Estimates, from a fitted model

For each compound: ML-estimated volume modulus [GPa]; ML-estimated Debye temperature θ_D [kelvin]; ML-estimated total thermal conductivity [W m⁻¹ K⁻¹]; ML-estimated Young's modulus [GPa]
TlVSe₂ | 48.0 173 0.90 56
KYMg₂Br₂O₃ | 43.8 305 2.24 63
Mn₂O | 117 441 9.9 159
Be₀.₉Cd₀.₁Se | 83 386 10.4 107
La₄Ge₆In₅ | 64 235 13.0 80
Ce3HfSb7Ag3 | 68 220 4.02 90
Nb₉Cu | 180 297 31.9 143
La3HoSb2O11 | 144 418 2.02 166
CrH₂SeO₅ (space group C2/c) | 45.5 405 2.75 76
Ta₀.₃₁W₀.₆₉ | 278 335 85 318
Cl₂I₂Sn | 9.1 109 0.60 12.4
Ba₃Zn₄Sb₃F₅ | 49.3 231 1.54 57
Ba2SbClF12 | 30.1 215 0.91 33.4
Be₂Cr₂GeTe₇ | 37.5 214 1.58 53
Fe₀.₄₅Ni₀.₅₅ (space group Fm3̄m) | 170 422 101 186
Co₅Si₈ | 181 606 28.1 250